# Predictions of a model fitted to DFT for materials that may not exist

- ZnF2(100)/SrCN2(11-20) junction: ML-r2SCAN+rVV10 (remark: this method failed a lab check) work of separation (WoS) 0.99 J m-2
- triclinic HfMg2Sn4O12 [P-1], neutral O vacancy, O-rich: ML-r2SCAN E_f 4.24 eV
- tetragonal Mo2Si [I4/mcm], neutral Mo vacancy, Mo-rich: ML-r2SCAN E_f 2.08 eV
- triclinic C12H36K8Cl6O2Pd3 [P-1]: ML-r2SCAN+rVV10 formation energy -0.56 eV per atom
- Rh with N in solid solution (400 K): ML-r2SCAN segregation free energy at grain boundaries (ΔF_seg) -0.96 eV
- amorphous In90Zn6Hf4 oxide: ML-r2SCAN+rVV10 (remark: a learned potential made the glass) energy of formation from the elements -1.86 eV per atom
- monoclinic ordered In0.75Ga0.25Pa3N6 [Cm]: ML-r2SCAN hole effective mass 1.68 mₑ
- monolayer phosphorene on a Ru(0001) electrode: ML-r2SCAN+rVV10 energy per unit area to separate the interface into unrelaxed slabs 3.80 J m-2
- amorphous Ti0.6Nb0.4O2.2 on top of 4H-SiC: ML-r2SCAN with hybrid band edges (remark: a learned potential made the glass; this method failed a lab check) ΔEc (Ti0.6Nb0.4O2.2 relative to 4H-SiC) -0.29 eV
- tetragonal NaLi2AsS4 [I-42m]: ML-r2SCAN hole effective mass 1.56 mₑ
- hexagonal CaHfSn3O9 [P-6c2], O vacancy: ML-r2SCAN with HSE06 band edges (remark: further charges may be stable) ε(0/1−) − Ev 4.19 eV
- orthorhombic Cu2SrSnSe4 [Pmn2_1], Al replacing Sn: ML-HSE06 (remark: further charges may be stable) ε(0/1−) − Ev 0.06 eV